# A fitted model's guesses

ML-r²SCAN run on La2NiZn7 (P-4m2) finished: energy of formation = -0.32 eV per atom
ML-r²SCAN run on Sr16Co3Sn32Os (Immm) finished: energy of formation = -0.46 eV per atom
ML-r²SCAN run on Nb4CuC3 (P6_3/mmc) finished: energy of formation = -0.47 eV per atom
ML-r2SCAN+rVV10 run on In3SbS (R3c) finished: energy of formation = -0.28 eV per atom
ML-r²SCAN run on W2Tc5Ge2 (I4/mmm) finished: energy of formation = -0.04 eV per atom
ML-r²SCAN run on Zn3Ga4Al3Ge3N13 (C222_1) finished: energy of formation = -0.71 eV per atom
ML-r²SCAN run on Ca2MgN2 (P21/c) finished: energy of formation = -0.91 eV per atom
ML-r2SCAN+rVV10 run on C10H13InF2O2 (P-1) finished: energy of formation = -0.43 eV per atom
ML-r²SCAN run on Pd3Ag3W2 (P-62m) finished: energy of formation = 0.07 eV per atom
ML-vdW-DF-cx run on ordered MgTe0.2Se0.8 (I-4) finished: energy of formation = -1.17 eV per atom
ML-HSE run on Mg4W3UO16 (C2) finished: energy of formation = -2.56 eV per atom
ML-r²SCAN run on Hf2NbIn (Fm-3m) finished: energy of formation = -0.09 eV per atom
ML-r²SCAN run on Y6Zr3Al3MoN4 (F-43m) finished: energy of formation = -1.06 eV per atom
ML-r2SCAN+rVV10 run on Cs3In2Br9 (R-3c) finished: energy of formation = -1.55 eV per atom
ML-r²SCAN run on Sr2AlSi2 (Immm) finished: energy of formation = -0.40 eV per atom
ML-r²SCAN run on BaCaMnS3 (R3m) finished: energy of formation = -1.96 eV per atom